Estimated by a model fitted to DFT

{"formula": "aluminum antimonide (110) (F-43m) with an alumina(100) (C2/m) overlayer", "xc": "ML-predicted r2SCAN+rVV10", "work of interfacial separation [J/m²]": 0.22}
{"formula": "scandium nitride (100) (Fm-3m) with a barium fluoride (110) (Fm-3m) overlayer", "xc": "ML-predicted r2SCAN+rVV10", "work of interfacial separation [J/m²]": 0.62}
{"formula": "sodium fluoride (100) (Fm-3m) with a thorium monoselenide (100) (Fm-3m) overlayer", "xc": "ML-predicted r2SCAN+rVV10", "remark": "this method failed a lab check: work of separation", "work of interfacial separation [J/m²]": 0.29}
{"formula": "Cu6Sn5(110) (C2/c) with a Cu3Al(021) (Pmmn) overlayer", "xc": "ML-predicted r2SCAN+rVV10", "work of interfacial separation [J/m²]": 2.51}
{"formula": "LuNiSb(110) (F-43m) with a zirconium silicate (100) (I41/amd) overlayer", "xc": "ML-predicted r2SCAN+rVV10", "work of interfacial separation [J/m²]": 1.8}
{"formula": "KNdS2(0001) (R-3m) with a GeAsSe(001) (Pnna) overlayer", "xc": "ML-predicted r2SCAN+rVV10", "work of interfacial separation [J/m²]": 0.24}
{"formula": "iron diarsenide (001) (Pnnm) with a LaCu2(10-11) (P6/mmm) overlayer", "xc": "ML-predicted r2SCAN+rVV10", "remark": "this method failed a lab check: work of separation", "work of interfacial separation [J/m²]": 2.67}
{"formula": "AgYTe2(101) (P-421m) with a nickel(100) (Fm-3m) overlayer", "xc": "ML-predicted r2SCAN+rVV10", "remark": "this method failed a lab check: work of separation", "work of interfacial separation [J/m²]": 2}